Estimates for ideal, clean interfaces

crystal  theory  remark  work of separation [J/m^2]
MgAu (110) on Sc₅Si₃ (101̄0)  estimated r2SCAN+rVV10  -  2.49
1T'-MoTe₂ (001) on LaMg₃ (100)  estimated r2SCAN+rVV10  -  1.4
CuAu(101) on NiGe(210) (MnP structure)  estimated r2SCAN+rVV10  this method has passed no lab check, and failed one on pairs that react  2.21
P-3m1 NiTe2(0001) on Ccce AuSn4(001)  estimated r2SCAN+rVV10  -  0.69
TaB₂ (101̄1) on Cs (111)  estimated r2SCAN+rVV10  -  0.72
CdZnTe₂ (001) [zincblende (100)] on B₆P (101̄1)  estimated r2SCAN+rVV10  -  1.1
LiCl (100) on Ca₄Bi₂O (001)  estimated r2SCAN+rVV10  -  0.35
TiAl (101)–N-terminated Ta₂N (112̄1) (ε-Fe2N type) interface  estimated r2SCAN+rVV10  this method has passed no lab check, and failed one on pairs that react  3.38